Se in Ir at 400 K | ML-r²SCAN | grain boundary segregation free energy: -1.48 eV
Ca₂Fr₂O₅Pt (Imma, No. 74), (010)-oriented surface | ML-r2SCAN+rVV10 | surface energy γ: 0.54 J m-2
titanium (P6₃/mmc, No. 194), dilute solid solution of vanadium | ML-r²SCAN | E_sol relative to the pure solute element: 0.46 eV
B₂InY₂ (P4/mbm, No. 127), (201)-oriented surface | ML-r²SCAN | vacuum work function: 3.38 eV